crystal	functional	remark	electron Schottky barrier [eV]
Cu2SnTe3(010)/Ba2SnO4(001) contact	ML-r2SCAN+rVV10 with HSE06 band edges	this method failed a lab check	2.16
TiSe(10-10)/CuGaO2(01-12) contact	ML-r2SCAN+rVV10 with HSE06 band edges	this method failed a lab check	0.72
Fm-3m Ag(110) on R-3m Ba3Nb2O8(01-12), fit 3	ML-r2SCAN+rVV10 with HSE06 band edges	this method failed a lab check	2.21
MoP(0001)/BaNiO3(10-10) contact	ML-r2SCAN+rVV10 with HSE06 band edges	this method failed a lab check	0.47